# Estimates from a network trained on simulations for materials that may not exist (not simulated directly)

indium-tin-silicon-antimony metallic glass (77 at.% In, 12 at.% Sn, 5 at.% Si and 6 at.% Sb) | ML-r2SCAN with HSE06's shift (remark: a learned potential made the glass; this method failed a lab check) | predicted Tauc gap: 0.71 eV
Ba3Cl2Ho2O5 [I4/mmm] | ML-r²SCAN | hole effective mass m_p*: 1.81 m0
ordered Mg0.5Zn0.5Te [R3m], point defect Al_Zn | ML-r2SCAN+rVV10 with HSE06 band edges (remark: further charges may be stable) | ε(+/0) − E_v: 2.37 eV
La5Mo2NiPd2 [Cmc2_1] | ML-r²SCAN | compression modulus: 61 GPa